# Neural-network predictions for real and hypothetical materials

Calculations on Hf2Co3Ga (P63/mmc, hexagonal) with ML-r2SCAN yield a density of states at the Fermi level with spin-orbit coupling of 0.644 per eV per atom.
Calculations on AgZr3Ge2 (P-4m2, tetragonal) with ML-r2SCAN yield an elastic modulus of 128 GPa.
Calculations on C30Li28Bi2O14Zn3 (P-1, triclinic) with ML-r²SCAN with spin–orbit coupling yield a spin-splitting strength α in the conduction band of 0.0000 eV Å.
With ML-r²SCAN+rVV10, we obtain for AgTlGeTe4 (I-4, tetragonal) a 11 component of the elastic stiffness tensor in Voigt notation of 43 GPa.
Calculations on CaTh5Cu8O16 (P3, trigonal) with ML-r²SCAN shifted to the HSE06 gap yield a direct-transition absorption onset at α = 10 × 10⁴ cm⁻¹ of 3.09 eV.
With ML-r2SCAN, we obtain for Ta4Nb5 (I4/mmm) a 66 component of the elastic stiffness tensor in Voigt notation of 42.2 GPa.
Calculations on TlSrVO4 (Pnma, orthorhombic) with ML-r²SCAN shifted to the HSE06 gap yield a static refractive index n(0) of 2.07.
With ML-r²SCAN+rVV10, we obtain for a film of P-3m1 PtSe2 (0001) on P-3m1 SnSe2 (0001) a shortest interfacial contact distance of 3.47 Å.
With ML-r2SCAN, we obtain for MgZnS2 (P3m1) a highest thickness coupling coefficient k_t² of 2.39 %.
Calculations on BeTa4W5 (P4/mmm, tetragonal) with ML-r2SCAN yield a 44 component of the elastic stiffness tensor in Voigt notation of 72.5 GPa.
With ML-r2SCAN, we obtain for Sc2AlSi (Amm2, orthorhombic) an imaginary relative permittivity (2nk) at 633 nm of 14.7.
Calculations on Rb4Zn3Cu6Ge3Se6S8 (C2, monoclinic) with ML-r2SCAN yield an infrared intensity IIR of the strongest IR-active phonon of 533 km/mol.
With ML-r2SCAN, we obtain for Sc3Ga4Cu3Si2 (P-1) an interconnect figure of merit ρλ of 22.0 ×10⁻¹⁶ Ω m².
With ML-r²SCANh, of the electrons alone, at long wavelengths, we obtain for ordered CdZr0.125Hf0.875O3 (R3, rhombohedral) an optical anisotropy Δn of 0.016.
Calculations on Hf3Sn10Ge6BO3 (Cmmm, orthorhombic) with ML-r2SCAN yield a N(EF) of 0.195 per eV per atom.
Calculations on CTe (Cmc21, orthorhombic) with ML-vdW-DF3-opt2 yield a volumetric mass density of 5.00 g/cc.